These calculated values have been blurred a little, so none is exact.

The approximate r2SCAN meta-GGA number for the E(3+/2+) - E_VBM of P(C)–V(C) in 4H-SiC is about 0.83 eV.
Note that the approximate PBE0 E(+/-) - E_VBM for S(O)–Cu(i) in alpha-quartz SiO2 (remark: the host may rearrange around S_O–Cu_i(-1)) is 6.06 eV.
Approximate r2SCAN meta-GGA | C(N)–Sc(Ga) in GaN | E(0/-) - E_VBM | 0.8 eV
Evaluating the E(4+/2+) - E_VBM for a vacancy of O next to a vacancy of O in β-Ga2O3 (C2/m) (remark: v_O–v_O(+4) has rearranged away from the named sites) with approximate PBE0 gives about 2.0 eV.
The approximate r2SCAN meta-GGA prediction for the E(2+/0) - E_VBM of Al(Si)–Si(N) in β-Si3N4 (P63/m, #176) is about 1.59 eV.
The E(5+/3+) - E_VBM that approximate r2SCAN meta-GGA assigns to Cl(O)–O(i) in monoclinic ZrO2 (remark: Cl_O–O_i(+5) has rearranged away from the named sites; the host may rearrange around Cl_O–O_i(+5); Cl_O–O_i(+5) may not be converged; Cl_O–O_i(+3) has rearranged away from the named sites) is about -0.61 eV.
The approximate r2SCAN meta-GGA result for the E(2+/0) - E_VBM of S(O)–Sr(Hf) in monoclinic HfO2 is about 1.21 eV.
Estimated E(0/4-) - E_VBM for F(O)–P(Si) in zircon-type HfSiO4 (approximate HSE06 hybrid DFT): 5.87 eV.
